Calculated results with some random noise added

- alpha-gallium mononitride, silicon–vacancy complex (Si_Ga–V_N): approximate DFT-HSE06 pairing energy (E_F at midgap, isolated defects minus complex) -1.51 eV
- diamond cubic Si (Fd-3m), As on Si's site next to Pt on Si's site: approximate DFT-HSE06 pairing energy (As_Si^+1 + Pt_Si^0 -> (As_Si–Pt_Si)^+1, isolated defects minus complex) 0.33 eV
- monoclinic zirconium(IV) oxide, niobium–scandium complex (Nb_Zr–Sc_Zr): approximate DFT-HSE06 pairing energy (Nb_Zr^0 + Sc_Zr^-1 -> (Nb_Zr–Sc_Zr)^-1, isolated defects minus complex) 0.26 eV
- wurtzite aluminium nitride, gallium–hafnium complex (Ga_Al–Hf_Al): approximate DFT-HSE06 pairing energy (neutral defects, isolated defects minus complex) -0.17 eV
- rhombohedral lanthanum aluminium oxide (R-3c, rhombohedral), strontium–vacancy complex (Sr_La–V_Al): approximate DFT-HSE06 (remark: the host may rearrange around Sr_La–v_Al(0); the host may rearrange around v_Al(+1)) pairing energy (Sr_La^-1 + V_Al^+1 -> (Sr_La–V_Al)^0, isolated defects minus complex) 1.33 eV
- baddeleyite-type hafnium(IV) oxide, tin–lithium complex (Sn_Hf–Li_i): approximate DFT-HSE06 pairing energy (Sn_Hf^-2 + Li_i^+1 -> (Sn_Hf–Li_i)^-1, isolated defects minus complex) 0.63 eV
- BN (F-43m), O on N's site next to a vacancy of N: approximate DFT-HSE06 (remark: O_N–v_N can rearrange into a lower defect; v_N can rearrange into a lower defect) pairing energy (neutral defects, isolated defects minus complex) 2.66 eV
- ordered Hf0.5Zr0.5O2 (Pc, monoclinic), carbon–hydrogen complex (C_O–H_i), long-range-ordered alloy: approximate DFT-HSE06 (remark: the host may rearrange around C_O(+4)) pairing energy (C_O^+4 + H_i^+1 -> (C_O–H_i)^+5, isolated defects minus complex) -0.31 eV
- quartz (silicon(IV) oxide) (P3_221, trigonal), fluorine–fluorine complex (F_O–F_O): approximate DFT-HSE06 pairing energy (F_O^-1 + F_O^+1 -> (F_O–F_O)^0, isolated defects minus complex) 2.82 eV
- 4H-carborundum, germanium–oxygen complex (Ge_Si–O_i): approximate DFT-HSE06 pairing energy (Ge_Si^0 + O_i^+1 -> (Ge_Si–O_i)^+1, isolated defects minus complex) 0.1 eV
- alpha-aluminum(III) oxide, hafnium–nitrogen complex (Hf_Al–N_O): approximate DFT-HSE06 pairing energy (Hf_Al^+1 + N_O^0 -> (Hf_Al–N_O)^+1, isolated defects minus complex) 0.17 eV
- indium gallium zinc oxide (P2/m, monoclinic), vacancy–hydrogen complex (V_Zn–H_i), long-range-ordered alloy: approximate DFT-HSE06 (remark: the host may rearrange around v_Zn(0)) pairing energy (neutral defects, isolated defects minus complex) 3.82 eV